| compound | functional | remark | result |
|---|---|---|---|
| amorphous Ge14Ga13Si10Se33Te30 | ML-HSE06 | a learned potential made the glass | predicted bandgap energy with band tails omitted 1.80 eV |
| melt-quenched amorphous As0.31S0.3Ge0.21Si0.18 | ML-HSE06 | a learned potential made the glass | predicted bandgap energy with band tails omitted 1.99 eV |
| melt-quenched amorphous strontium silicon tantalum oxynitride (Sr0.45Si0.39Ta0.16O1.289N0.227) | ML-r2SCAN | a learned potential made the glass | predicted E_g including tail states 3.40 eV |
| melt-quenched amorphous Se0.53As0.3S0.17 | ML-HSE06 | a learned potential made the glass | predicted bandgap energy with band tails omitted 2.26 eV |
| amorphous Si79Y21 oxide | ML-HSE06 | a learned potential made the glass | predicted E_g including tail states 5.94 eV |
| melt-quenched amorphous aluminum lanthanum oxynitride (Al0.83La0.17O0.83N0.447) | ML-r2SCAN | a learned potential made the glass | predicted E_g including tail states 2.89 eV |
| melt-quenched amorphous silicon aluminum strontium oxynitride (Si0.52Al0.42Sr0.06O1.258N0.315) | ML-HSE06 | a learned potential made the glass | predicted E_g including tail states 4.60 eV |
| melt-quenched amorphous Se0.64C0.36 | ML-r²SCAN+D3 | a learned potential made the glass | predicted bandgap energy with band tails omitted 1.99 eV |
| melt-quenched amorphous silicon aluminum oxynitride (Si0.9Al0.1O1.037N0.609) | ML-r2SCAN | a learned potential made the glass | predicted E_g including tail states 3.77 eV |
| amorphous Al53As26Y21 oxynitride with 34% N | ML-r2SCAN | a learned potential made the glass | predicted E_g including tail states 2.97 eV |
| melt-quenched amorphous Si0.62Ta0.34Mg0.04O2.13 | ML-HSE06 | a learned potential made the glass | predicted E_g including tail states 5.05 eV |
| melt-quenched amorphous Se0.56As0.25Si0.19 | ML-r²SCAN+D3 | a learned potential made the glass | predicted bandgap energy with band tails omitted 2.01 eV |
| melt-quenched amorphous Te0.61Se0.2Sb0.19 | ML-r²SCAN+D3 | a learned potential made the glass | predicted bandgap energy with band tails omitted 0.89 eV |
| melt-quenched amorphous Al0.76Mg0.19Si0.05Ox | ML-HSE06 | a learned potential made the glass | predicted E_g including tail states 5.06 eV |
| amorphous Si68Sc32 oxynitride with 17% N | ML-HSE06 | a learned potential made the glass | predicted E_g including tail states 4.57 eV |
| melt-quenched amorphous Te0.63Ge0.16Sb0.14S0.07 | ML-r²SCAN+D3 | a learned potential made the glass | predicted bandgap energy with band tails omitted 0.99 eV |